a-Nb$_{0.9}$Dy$_{0.1}$S$_{1.75}$N$_{0.44}$/GaN by ML-r²SCAN with hybrid band edges (remark: a learned potential made the glass; this method failed a lab check; 4f levels left out) -> conduction-edge offset (insulator relative to the semiconductor) 0.6 eV
MgAg2SiTe3S (Cm), sulfur vacancy defect (Vac_S) by ML-DD-RSH-CAM (remark: further charges may be stable) -> acceptor level (0/−1) above E$_{v}$ 1.4 eV
(0001) rhombohedral Li$_{3}$TlF$_{6}$ surface (R3, #146), from the bulk band edges by ML-r²SCAN+rVV10 -> ionization energy 9.0 eV
triclinic Cr$_{4}$SnPdO$_{8}$ (P1, #1) by ML-r²SCAN+U (remark: without LO-TO splitting) -> highest Γ-point phonon frequency 678 cm^-1
monoclinic Na$_{4}$ZrCo$_{5}$Bi$_{2}$O$_{13}$ (Pc, #7) by ML-HSE06, on the structure from r²SCAN+U -> clamped-ion dielectric permittivity ε(∞) 4.6
(001) orthorhombic Er$_{2}$SnO$_{5}$ surface (Pnma, #62), from the bulk band edges by ML-DFT-HSE06 (remark: 4f levels left out) -> ionization energy 7.3 eV
SrBeCl4 (P-1) by ML-DFT-HSE06 -> clamped-ion dielectric permittivity ε(∞) 2.8
Cu$_{3}$VSe$_{4}$(100)/InP(100) junction, fit 2 by ML-r²SCAN+rVV10 (remark: this method failed a lab check) -> W$_{sep}$ 1.0 J m⁻²
B1 KH, Na$_\text{K}$ center by ML-DFT-HSE06 (remark: further charges may be stable) -> acceptor level (0/−1) above E$_{v}$ 4.8 eV
interface of Ba$_{0.5}$Pb$_{0.5}$TiO$_{3}$ with AgNb$_{0.25}$Sb$_{0.75}$O$_{3}$, pseudomorphic on KNb$_{0.5}$Sb$_{0.5}$O$_{3}$(001) by an ML model of a dielectric-dependent hybrid + SOC (remark: this method failed a lab check) -> conduction-band edge of the second layer above that of the first layer -0.9 eV
(100) defect chalcopyrite MnGa$_{2}$S$_{4}$ surface by ML-r²SCAN+rVV10 -> ionization energy 6.3 eV
interface of MgTe with CdSeTe (Te fraction 0.625), pseudomorphic on CdTe(001) by ML-HSE06 + SOC (remark: this method failed a lab check) -> valence-band edge of the first layer above that of the second layer -0.5 eV
monolayer GaTe on Tl(0001) by ML-r²SCAN+rVV10 -> unrelaxed work of separation W$_{sep}$ 0.4 J m⁻²
monoclinic ordered K$_{1.5}$Rb$_{1.5}$V$_{5}$O$_{14}$ (P2$_{1}$/c, #14) by ML-DFT-r2SCAN -> predicted E$_{g}$ 2.6 eV
ZnTiO$_{3}$(0001) (ilmenite type) covered by Cu(001) by ML-r²SCAN+rVV10 with HSE06 band edges -> n-type SBH 1.8 eV
(211) tetragonal Hf$_{4}$Rh$_{3}$ surface (I4/mmm, #139) by ML-DFT (LDA) -> γ$_{surf}$ 2.2 J m⁻²